Estimated by a model fitted to DFT

formula  theory  remark  work of separation W_sep [J m-2]
Fm-3m Au(111) on I4/m Ga2Te5(121)  estimated r²SCAN+rVV10  this method failed a lab check: work of separation  1